Estimated by a model fitted to DFT

monoclinic hafnium oxide [#14], hafnium-site sodium adjacent to hafnium-site strontium (NaHf–SrHf) by ML-predicted HSE (remark: shallow levels aren't counted) -> transition level above valence band (0/-1) 0.88 eV
4H-silicon carbide [#186], silicon antisite on the carbon site adjacent to a lithium interstitial (Si_C–Liᵢ) by ML-HSE (remark: shallow levels aren't counted) -> transition level above valence band (+1/-1) 3.02 eV
α-alumina, aluminum-site gallium adjacent to a cobalt interstitial (Ga_Al–Coᵢ) by estimated HSE (remark: shallow levels aren't counted) -> transition level above valence band (-2/-3) 7.96 eV